Machine-learning estimates, not calculations

sapphire (Al2O3), Fe–Ge complex (Fe(Al)–Ge(Al)) by estimated DFT-HSE06 (remark: shallow levels aren't counted) -> trap depth E_c − E_t (+/0) 4.46 eV
hexagonal La2O3, As–Sr complex (As(O)–Sr(La)) by surrogate DFT-HSE06 (remark: shallow levels aren't counted) -> trap depth E_c − E_t (6+/4+) 4.15 eV
wurtzite GaN (P63mc), P on Ga's site next to interstitial Ga by ML-predicted DFT-HSE06 -> binding energy for neutral defects (isolated defects minus complex) 2.38 eV
baddeleyite (ZrO2), Be–vacancy complex (Be(Zr)–V(Zr)) by surrogate DFT-HSE06 -> binding energy for (Be(Zr)-V(Zr))^{0} from Be(Zr)^{0} + V(Zr)^{0} (isolated defects minus complex) 1.47 eV
monoclinic ordered Hf0.5Zr0.5O2 (Pc, #7), As–Fe complex (As(O)–Fe(i)), alloy with ordered site occupancy by ML-DFT-HSE06 (remark: shallow levels aren't counted) -> trap level E_t − E_v (+/0) 3.06 eV
zinc-blende InP (F-43m, #216), Ta–vacancy complex (Ta(In)–V(In)) by ML-estimated DFT-HSE06 -> binding energy for (Ta(In)-V(In))^{+} from Ta(In)^{2+} + V(In)^{-} (isolated defects minus complex) 0.96 eV
2H-AlN, Cd–K complex (Cd(Al)–K(Al)) by estimated DFT-HSE06 (remark: shallow levels aren't counted) -> trap level E_t − E_v (0/-) 1.22 eV
diamond-cubic Ge (Fd-3m, #227), B–Sb complex (B(Ge)–Sb(Ge)) by ML-predicted DFT-HSE06 -> binding energy for neutral defects (isolated defects minus complex) 1.09 eV
SiO2 (P3221), N migration by the vacancy mechanism, α-quartz, on O's site, paired with a vacancy of O, charge +3 by ML-predicted DFT-r2SCAN -> migration barrier 3.37 eV
monoclinic ZnGaInO4 (P2/m, #10), Lu–Zn complex (Lu(Zn)–Zn(Ga)), alloy with ordered site occupancy by surrogate DFT-HSE06 -> binding energy for Fermi level at the valence band maximum (isolated defects minus complex) 0.06 eV
cubic Y2O3 (Ia-3), Mn on Y's site next to Sn on Y's site by surrogate DFT-HSE06 -> binding energy for neutral defects (isolated defects minus complex) 2.52 eV
4H-SiC, In–C complex (In(C)–C(i)) by estimated DFT-HSE06 -> binding energy for (In(C)-C(i))^{-} from In(C)^{-} + C(i)^{0} (isolated defects minus complex) 1 eV
monoclinic HfO2, Al–Be complex (Al(Hf)–Be(Hf)) by ML-predicted DFT-HSE06 -> binding energy for (Al(Hf)-Be(Hf))^{-} from Al(Hf)^{-} + Be(Hf)^{0} (isolated defects minus complex) 1.17 eV
zinc-blende ZnSe (F-43m), N on Se's site next to Re on Zn's site by ML-DFT-HSE06 (remark: shallow levels aren't counted) -> trap level E_t − E_v (0/-) 2.2 eV
zircon (ZrSiO4), K–K complex (K(Si)–K(i)) by estimated DFT-HSE06 -> binding energy for Fermi level in the middle of the gap (isolated defects minus complex) 1.74 eV
tetragonal TiSrO3, interstitial N diffusion, 3- charge state by ML-predicted DFT-r2SCAN -> migration barrier 1.6 eV
2H-WSe2 (P63/mmc), Be on W's site next to interstitial C by estimated DFT-HSE06 (remark: shallow levels aren't counted) -> trap level E_t − E_v (0/-) 0.67 eV
zinc-blende GaSb (F-43m, #216), C–Li complex (C(Sb)–Li(i)) by ML-estimated DFT-HSE06 -> binding energy for (C(Sb)-Li(i))^{0} from C(Sb)^{-} + Li(i)^{+} (isolated defects minus complex) 0.21 eV
β-Si3N4, Sc–Li complex (Sc(Si)–Li(i)) by ML-DFT-HSE06 (remark: shallow levels aren't counted) -> trap level E_t − E_v (0/2-) 5.16 eV
h-BN, Nb–H complex (Nb(B)–H(i)) by ML-estimated DFT-HSE06 -> binding energy for Fermi level at the conduction band minimum (isolated defects minus complex) 0.73 eV
rhombohedral LaAlO3 (R-3c), In on La's site next to Se on O's site by surrogate DFT-HSE06 -> binding energy for (In(La)-Se(O))^{0} from In(La)^{0} + Se(O)^{0} (isolated defects minus complex) 0.62 eV
diamond cubic Si (Fd-3m), Ag on Si's site next to interstitial C by ML-estimated DFT-HSE06 -> binding energy for (Ag(Si)-C(i))^{0} from Ag(Si)^{0} + C(i)^{0} (isolated defects minus complex) 1.44 eV
rock-salt TaC, diffusion of the Sc(C)-V(C) complex by estimated DFT-r2SCAN -> migration barrier 4.42 eV
cubic In2O3, Mo–Li complex (Mo(In)–Li(i)) by surrogate DFT-HSE06 (remark: shallow levels aren't counted) -> trap level E_t − E_v (4+/3+) 1.29 eV